Output of a DFT surrogate for possibly hypothetical materials (not first-principles results)

zirconium ruthenium silicide (Zr$_3$Ru$_2$Si$_3$) (Cmcm)
functional: ML-DFT-r2SCAN
highest lattice vibrational frequency: 419 1/cm